Estimates, from a fitted model

compound | ML-estimated c lattice parameter [Å]
Ba6Na2Mn2Sb2O17 (P63/mmc, hexagonal): 16.38
TmNi4Zr2 (P42/mnm, tetragonal): 7.12
Y2.1La4.9Ir3 (P63mc, hexagonal): 6.41
SiPH6N3F6 (R-3m): 15.38
Na11Re4O24 (I41, tetragonal): 12.17
Cd2.97In0.03As2 (I41/acd, tetragonal): 18.83
N6H8O4S (P41): 8.25
Na6Ta8P5O35 (R32): 9.91
ScBr3 (P63/mcm, hexagonal): 12.29
YbBiSn (R-3m): 10.52
InZr6Ge6 (P6/mmm, hexagonal): 7.28
YCoSiH (P4/nmm): 7.44
Pd2AsTe2 (P63/mmc, hexagonal): 11.69
CoNbGe3 (I4mm): 10.80
DyCu2Ge2 (I4/mmm, tetragonal): 10.56
KFeH7Ni2 (P63/mmc): 7.57
NdBAsO (P4/nmm): 11.63
CeLiSb2 (P4/nmm, tetragonal): 10.39
BaCa5O24Se6 (P-3, trigonal): 9.93
Gd2In8Rh (P4/mmm, tetragonal): 11.71
HgPt2S3 (P-3m1, trigonal): 5.97
Cs3Fe2I9 (P63/mmc, hexagonal): 10.77
BaTa4O11 (P6322, hexagonal): 11.63
Fe1.5Mn1.5Sn0.93Sb0.07 (P63/mmc): 5.78
YbInCu (P6/mmm, hexagonal): 5.10
Ti2MnCoO6 (R-3): 14.47
Sr2Hf7O16 (R-3, rhombohedral): 17.05
kappa-phase Hf9AsMo4: 7.15
CsCrS2O8 (P-3): 11.27
SmAg0.8Au1.2Ge2 (I4/mmm, tetragonal): 11.81
CaFe2Sb2 (I4/mmm, tetragonal): 10.88
Mg4Ba5Ho8Te21 (I4/m, tetragonal): 10.22